Surrogate-model predictions

Formula & Method & Remark & Work of separation [J/m²] \\
\hline
Pm-3m MgPd(100) on F-43m TmNiSb(100) & surrogate r²SCAN+rVV10 & this method failed a lab check: work of separation & 2.62 \\
cubic InP(100) covered by C40 NbGe$_{2}$(0001) & surrogate r²SCAN+rVV10 & this method failed a lab check: work of separation & 2.06 \\
tetragonal AlInAs$_{2}$(100) [zincblende (110)] covered by tetragonal MgF$_{2}$(110) & surrogate r²SCAN+rVV10 & - & 0.41 \\
cubic TaN(100) covered by CsCl-type TbZn(110) & surrogate r²SCAN+rVV10 & - & 2.42 \\